| Formula | Space group | Functional | Spin polarisation of current [%] |
|---|---|---|---|
| RuNi4Ir | F-43m | ML-DFT (r2SCAN) | 1 |
| Ce4CrTa5 | P4/mmm, #123 | ML-DFT (r2SCAN) | -16 |
| Al4NiLi2 | Cmcm, #63 | ML-DFT (r2SCAN) | 24 |
| ScZr4Co5 | R-3 | ML-DFT (r2SCAN) | 51 |
| RuMgO3 | R-3c, #167 | ML-DFT (r2SCAN) | -100 |
| Cu2Pd2Li | Amm2, #38 | ML-DFT (r2SCAN) | 20 |
| ordered Al2.5Ga0.5Mn2 | P4/mmm, #123 | ML-DFT (r2SCAN) | 27 |
| Cu4Pt4Co5 | I4/m, #87 | ML-DFT (r2SCAN) | 68 |
| SnPt2V | P4/mmm, #123 | ML-DFT (r2SCAN) | -1 |
| Au5Ni4Pt | P4/mmm, #123 | ML-DFT (r2SCAN) | 44 |
| Ir3FeK2 | Cmmm, #65 | ML-DFT (r2SCAN) | 18 |
| Ru6Fe3Al16Zr8 | Immm, #71 | ML-DFT (r2SCAN) | 3 |
| VAuSrTe3 | P2_1/m, #11 | ML-r2SCAN+rVV10 | 36 |
| GaPtV4C2 | P-6m2, #187 | ML-DFT (r2SCAN) | -2 |
| CeNpGe2MoN2 | P2/m, #10 | ML-DFT (r2SCAN) | -25 |
| AlMn4C2 | Cmcm, #63 | ML-DFT (r2SCAN) | 16 |